compound, symmetry, system, theory, result
Ra3Hf2TaW3N9, Pm, -, ML-r²SCAN+rVV10, DOS(E_F) 0.20 per eV per atom
monoclinic Ge₃KN₃ (110), C2/m, from the bulk band edges, ML-r²SCAN, electron affinity (EA) 1.6 eV